ML estimates (not simulated directly).

Crystal; Method; Remark; E_c − E_F at the interface [eV]
Pca21 ZrO2(100) with a Fm-3m PtIn2(110) overlayer; ML-r2SCAN+rVV10 with HSE06 band edges; this method failed a lab check; 1.35
P-1 HfZrO4(110) [baddeleyite (110)] with a P-6m2 MoC(11-20) overlayer; ML-r2SCAN+rVV10 with HSE06 band edges; this method failed a lab check; 1.53
P6/mmm TaB2(0001) on P3121 Te(10-10); ML-r2SCAN+rVV10 with HSE06 band edges; this method failed a lab check; 0.32
F-43m BAs(110) with a Fm-3m TaC(100) overlayer, lattice match 3; ML-r2SCAN+rVV10 with HSE06 band edges; this method failed a lab check; 1.49
I4/mmm SnF4(001) with a Fm-3m Co2FeAl(111) overlayer; ML-r2SCAN+rVV10 with HSE06 band edges; this method failed a lab check; 0.03
R-3m B6As(10-11) with a P-6m2 MoP(10-10) overlayer; ML-r2SCAN+rVV10 with HSE06 band edges; this method failed a lab check; 1.38
Fd-3m C(100) with a P63/mmc Mg(10-10) overlayer; ML-r2SCAN+rVV10 with HSE06 band edges; this method failed a lab check; 4.27
P-4m2 HgCdTe2(100) [zincblende (110)] with a Pm-3m ZrRu(110) overlayer; ML-r2SCAN+rVV10 with HSE06 band edges; this method failed a lab check; -0.55